* (Al,Ho)Ox-inserted amorphous SiO2/HfO2 (inserted cations: 50% Al, 50% Ho): ML-r²SCAN (remark: a learned potential made the glass; this method failed a lab check; the HfO2 is largely crystalline) shift in threshold voltage -0.152 V
* amorphous SiO2/HfO2 interface with 10.9×10¹⁴ thorium atoms per cm² added as an oxide layer: ML-r²SCAN (remark: a learned potential made the glass; this method failed a lab check; the HfO2 is largely crystalline) shift in threshold voltage -0.413 V
* (Cs,In)Ox-inserted amorphous SiO2/HfO2 (inserted cations: 75% Cs, 25% In): ML-r²SCAN (remark: a learned potential made the glass; this method failed a lab check; the HfO2 is largely crystalline) shift in threshold voltage -1.819 V
* (Ho,Ti)Ox-inserted amorphous SiO2/HfO2 (inserted cations: 75% Ho, 25% Ti): ML-r²SCAN (remark: a learned potential made the glass; this method failed a lab check; the HfO2 is largely crystalline) shift in threshold voltage -0.246 V
* (Dy,W)Ox-inserted amorphous SiO2/HfO2 (inserted cations: 50% Dy, 50% W): ML-r²SCAN (remark: a learned potential made the glass; this method failed a lab check; the HfO2 is largely crystalline) shift in threshold voltage -0.214 V
* (La,W)Ox-inserted amorphous SiO2/HfO2 (inserted cations: 75% La, 25% W): ML-r²SCAN (remark: a learned potential made the glass; this method failed a lab check; the HfO2 is largely crystalline) shift in threshold voltage -0.503 V
* amorphous SiO2/HfO2 with an oxide layer of 75% Po and 25% Nd: ML-r²SCAN (remark: a learned potential made the glass; this method failed a lab check; the HfO2 is largely crystalline) shift in threshold voltage -0.797 V
* (Ga,Sc)Ox-inserted amorphous SiO2/HfO2 (inserted cations: 50% Ga, 50% Sc): ML-r²SCAN (remark: a learned potential made the glass; this method failed a lab check; the HfO2 is largely crystalline) shift in threshold voltage -0.034 V